Estimates, from a fitted model

Columns: ML-estimated Debye temperature [K]; ML-estimated volume per atom [Å³]; ML-estimated formation enthalpy [eV/at.]; ML-estimated room-temperature thermal conductivity [W m⁻¹ K⁻¹]; ML-estimated modulus of compression [GPa]
Mg4Sc3Pd4, 290, 18.46, -0.67, 32, 86
YbRu2, 230, 17.28, -0.26, 14, 171
MgV3Cu2O8, 490, 10.61, -2.2, 2.3, 159
AgGa0.97Al0.03Te2, 180, 29.7, -0.32, 1.4, 41.7
Y6Lu20C15, 280, 19.80, -0.58, 13, 87